| crystal | functional | work of separation without relaxation [J m-2] |
|---|---|---|
| Au(110) contact to single-layer GaSe | ML-r2SCAN+rVV10 | 0.59 |
| Pb(100) contact to single-layer ZrNCl | ML-r2SCAN+rVV10 | 0.28 |
| monolayer PtSe2 on Ag(111) | ML-r2SCAN+rVV10 | 0.90 |
| Pb(110) contact to single-layer α-In₂Se₃ (octahedral In down) | ML-r2SCAN+rVV10 | 0.55 |
| WSi₂(110) contact to single-layer ZrS₂ | ML-r2SCAN+rVV10 | 1.03 |
| RuO₂(110) contact to single-layer SnO | ML-r2SCAN+rVV10 | 1.58 |
| TaSe₂ contact to single-layer Sb₂Te₃ | ML-r2SCAN+rVV10 | 0.30 |
| Ru(101̄0) contact to single-layer GeS | ML-r2SCAN+rVV10 | 3.76 |